{"compound": "amorphous Ta0.6Mg0.4O1.9 on 4H-SiC", "method": "ML-r²SCAN with hybrid band edges", "remark": "a learned potential made the glass; this method failed a lab check", "conduction band discontinuity (insulator relative to the semiconductor) [eV]": 0.5}
{"compound": "amorphous Al0.6Ta0.4O1.9 on monolayer WSe2", "method": "ML-r²SCAN with hybrid band edges", "remark": "a learned potential made the glass; this method failed a lab check", "conduction band discontinuity (insulator relative to the semiconductor) [eV]": 0.9}
{"compound": "InGaP₂ with a Ti₀.₇Sn₀.₃O₂ overlayer", "method": "ML-r²SCAN with hybrid band edges", "remark": "a learned potential made the glass; this method failed a lab check", "conduction band discontinuity (insulator relative to the semiconductor) [eV]": 0.5}
{"compound": "3C-SiC with a BeSiO₃ overlayer", "method": "ML-r²SCAN with hybrid band edges", "remark": "a learned potential made the glass; this method failed a lab check", "conduction band discontinuity (insulator relative to the semiconductor) [eV]": 3.7}
{"compound": "amorphous Al0.9Nd0.1O1.09N0.27 on 4H-SiC", "method": "ML-r²SCAN with hybrid band edges", "remark": "a learned potential made the glass; this method failed a lab check; 4f levels left out", "conduction band discontinuity (insulator relative to the semiconductor) [eV]": 0.8}
{"compound": "AlGaAs₂ with a Lu₀.₇Al₀.₃O₁.₅ overlayer", "method": "ML-r²SCAN with hybrid band edges", "remark": "a learned potential made the glass; this method failed a lab check", "conduction band discontinuity (insulator relative to the semiconductor) [eV]": 1.3}
{"compound": "amorphous Si0.6Ge0.4O2 on GaAs", "method": "ML-r²SCAN with hybrid band edges", "remark": "a learned potential made the glass; this method failed a lab check", "conduction band discontinuity (insulator relative to the semiconductor) [eV]": 2.5}
{"compound": "1L WS₂ with a Sm₀.₉Sc₀.₁O₁.₅ overlayer", "method": "ML-r²SCAN with hybrid band edges", "remark": "a learned potential made the glass; this method failed a lab check; 4f levels left out", "conduction band discontinuity (insulator relative to the semiconductor) [eV]": 3.0}
{"compound": "4H-SiC with a Nd₀.₆Zr₀.₄O₁.₇ overlayer", "method": "ML-r²SCAN with hybrid band edges", "remark": "a learned potential made the glass; this method failed a lab check; 4f levels left out", "conduction band discontinuity (insulator relative to the semiconductor) [eV]": 0.2}
{"compound": "1L MoSe₂ with a Hf₀.₉In₀.₁O₁.₉₅ overlayer", "method": "ML-r²SCAN with hybrid band edges", "remark": "a learned potential made the glass; this method failed a lab check", "conduction band discontinuity (insulator relative to the semiconductor) [eV]": 1.5}
{"compound": "GaN with a Ti₀.₉Zr₀.₁O₁.₇₁N₀.₁₉ overlayer", "method": "ML-r²SCAN with hybrid band edges", "remark": "a learned potential made the glass; this method failed a lab check", "conduction band discontinuity (insulator relative to the semiconductor) [eV]": 0.4}
{"compound": "GaN with a Zr₀.₈Lu₀.₂O₁.₉ overlayer", "method": "ML-r²SCAN with hybrid band edges", "remark": "a learned potential made the glass; this method failed a lab check", "conduction band discontinuity (insulator relative to the semiconductor) [eV]": 1.4}
{"compound": "1L WSe₂ with an In₂O₃ overlayer", "method": "ML-r²SCAN with hybrid band edges", "remark": "a learned potential made the glass; this method failed a lab check", "conduction band discontinuity (insulator relative to the semiconductor) [eV]": -1.7}
{"compound": "1L MoSe₂ with a Hf₀.₆Zr₀.₄O₂ overlayer", "method": "ML-r²SCAN with hybrid band edges", "remark": "a learned potential made the glass; this method failed a lab check", "conduction band discontinuity (insulator relative to the semiconductor) [eV]": 1.7}
{"compound": "amorphous Lu0.6Nb0.4O1.9 on 4H-SiC", "method": "ML-r²SCAN with hybrid band edges", "remark": "a learned potential made the glass; this method failed a lab check", "conduction band discontinuity (insulator relative to the semiconductor) [eV]": -0.1}
{"compound": "GaN with an Al₀.₉Dy₀.₁O₀.₉₁N₀.₃₉ overlayer", "method": "ML-r²SCAN with hybrid band edges", "remark": "a learned potential made the glass; this method failed a lab check; 4f levels left out", "conduction band discontinuity (insulator relative to the semiconductor) [eV]": 1.9}
{"compound": "GaN with a PBiO₄ overlayer", "method": "ML-r²SCAN with hybrid band edges", "remark": "a learned potential made the glass; this method failed a lab check", "conduction band discontinuity (insulator relative to the semiconductor) [eV]": 1.8}
{"compound": "GaSb with a Nb₀.₉Ti₀.₁O₂.₄₅ overlayer", "method": "ML-r²SCAN with hybrid band edges", "remark": "a learned potential made the glass; this method failed a lab check", "conduction band discontinuity (insulator relative to the semiconductor) [eV]": 0.7}
{"compound": "amorphous Sn0.6Ta0.4O2.2 on monolayer MoS2", "method": "ML-r²SCAN with hybrid band edges", "remark": "a learned potential made the glass; this method failed a lab check", "conduction band discontinuity (insulator relative to the semiconductor) [eV]": -0.1}
{"compound": "GaN with a N₀.₆Zn₀.₄O₁.₃ overlayer", "method": "ML-r²SCAN with hybrid band edges", "remark": "a learned potential made the glass; this method failed a lab check", "conduction band discontinuity (insulator relative to the semiconductor) [eV]": 2.0}
{"compound": "amorphous In0.7Lu0.3O1.09N0.27 on In2AsP", "method": "ML-r²SCAN with hybrid band edges", "remark": "a learned potential made the glass; this method failed a lab check", "conduction band discontinuity (insulator relative to the semiconductor) [eV]": 0.2}
{"compound": "GaN with a Ga₀.₈Zr₀.₂S₁.₆ overlayer", "method": "ML-r²SCAN with hybrid band edges", "remark": "a learned potential made the glass; this method failed a lab check", "conduction band discontinuity (insulator relative to the semiconductor) [eV]": 1.2}
{"compound": "SiGe with an In₀.₆Si₀.₄O₁.₇ overlayer", "method": "ML-r²SCAN with hybrid band edges", "remark": "a learned potential made the glass; this method failed a lab check", "conduction band discontinuity (insulator relative to the semiconductor) [eV]": -0.1}
{"compound": "Si with a Tm₀.₇Ba₀.₃O₁.₃₅ overlayer", "method": "ML-r²SCAN with hybrid band edges", "remark": "a learned potential made the glass; this method failed a lab check; 4f levels left out", "conduction band discontinuity (insulator relative to the semiconductor) [eV]": 1.5}